Learned estimates of DFT results (not simulated directly)

We ran ML-r2SCAN on CuCo2Ga3ZnPr2 (R3m) and found that its rms Fermi velocity is 2.43 ×10⁵ m/s.

When Cu7Nb5 (C2/m) is calculated with ML-r2SCAN, the rms Fermi velocity is 3.61 ×10⁵ m/s.

We ran ML-r2SCAN on Pd2Ge4Cu3 (C2/m) and found that its rms Fermi velocity is 7.60 ×10⁵ m/s.

We ran ML-r2SCAN on Zn5Ni6Rh (Cmmm) and found that its rms Fermi velocity is 2.98 ×10⁵ m/s.

When NiTiAs (P-62m) is calculated with ML-r2SCAN, the rms Fermi velocity is 1.68 ×10⁵ m/s.

We ran ML-r2SCAN on GaPdMg2La (I4mm) and found that its rms Fermi velocity is 5.35 ×10⁵ m/s.

We ran ML-r2SCAN on Zn10Sn9B2Os4Pd12 (C2/m) and found that its rms Fermi velocity is 4.78 ×10⁵ m/s.

When Bi3Zr4Sb2S3 (I4/mmm) is calculated with ML-r²SCAN+rVV10, the rms Fermi velocity is 6.11 ×10⁵ m/s.

When SiRh5 (P6/mmm) is calculated with ML-r2SCAN, the rms Fermi velocity is 3.61 ×10⁵ m/s.

When Ti3GaIr12 (P4/mmm) is calculated with ML-r2SCAN, the rms Fermi velocity is 4.07 ×10⁵ m/s.

When AgNd2Pt9 (P4/mmm) is calculated with ML-r2SCAN, the rms Fermi velocity is 3.62 ×10⁵ m/s.

We ran ML-r2SCAN on InPdNb4 (Cmmm) and found that its rms Fermi velocity is 4.87 ×10⁵ m/s.

We ran ML-r2SCAN on Ti2Sn3As6Au (Pmmm) and found that its rms Fermi velocity is 5.13 ×10⁵ m/s.

When Rh7AsP3 (I4/mmm) is calculated with ML-r2SCAN, the rms Fermi velocity is 5.50 ×10⁵ m/s.

We ran ML-r2SCAN on Hf5Ru3Sb8 (R-3m) and found that its rms Fermi velocity is 3.42 ×10⁵ m/s.

When Ag2Ru2Ti3 (I4/mmm) is calculated with ML-r2SCAN, the rms Fermi velocity is 3.66 ×10⁵ m/s.

We ran ML-r2SCAN on Ga3CuSr (I4mm) and found that its rms Fermi velocity is 8.9 ×10⁵ m/s.

We ran ML-r2SCAN on Ga5Fe2La4 (P2/m) and found that its rms Fermi velocity is 2.99 ×10⁵ m/s.

We ran ML-r2SCAN on InAu3Ge (P21/m) and found that its rms Fermi velocity is 8.6 ×10⁵ m/s.

When ScRh6Ge4 (P-6m2) is calculated with ML-r2SCAN, the rms Fermi velocity is 3.83 ×10⁵ m/s.

We ran ML-r2SCAN on AuCu4Sb (C2/m) and found that its rms Fermi velocity is 9.2 ×10⁵ m/s.

When Y3Al4Zn3In3Au8 (I-4m2) is calculated with ML-r2SCAN, the rms Fermi velocity is 7.25 ×10⁵ m/s.

We ran ML-r2SCAN on ZnRh3Ba2Ge4 (I-42d) and found that its rms Fermi velocity is 4.31 ×10⁵ m/s.

We ran ML-r2SCAN on AgNi4CuTe2Br2 (I4mm) and found that its rms Fermi velocity is 3.10 ×10⁵ m/s.

We ran ML-r2SCAN on CaPt3Hf2 (P6/mmm) and found that its rms Fermi velocity is 5.23 ×10⁵ m/s.

When TaZr8PN4 (Cmcm) is calculated with ML-r2SCAN, the rms Fermi velocity is 3.20 ×10⁵ m/s.

When GaCr4Cu4 (I4/mmm) is calculated with ML-r2SCAN, the rms Fermi velocity is 4.02 ×10⁵ m/s.

When Au2SrBa4 (Ima2) is calculated with ML-r2SCAN, the rms Fermi velocity is 2.22 ×10⁵ m/s.

We ran ML-r2SCAN on Zr2AuGe2 (C2/m) and found that its rms Fermi velocity is 3.80 ×10⁵ m/s.

We ran ML-r2SCAN on CuCoLa6 (I4/mmm) and found that its rms Fermi velocity is 3.07 ×10⁵ m/s.

We ran ML-r2SCAN on Pt9Ga5Al20Y6Ca10 (P2/m) and found that its rms Fermi velocity is 3.94 ×10⁵ m/s.

We ran ML-r²SCAN+rVV10 on Hf4BTe5 (C2/m) and found that its rms Fermi velocity is 4.51 ×10⁵ m/s.